Surrogate-model predictions for real and hypothetical materials:

When InGaN2(010) [wurtzite (10-10)] on top of gadolinium oxide (110) is calculated with ML-r2SCAN+rVV10 (remark: this method failed a lab check), the ideal work of separation (W_sep) is 1.60 J m⁻².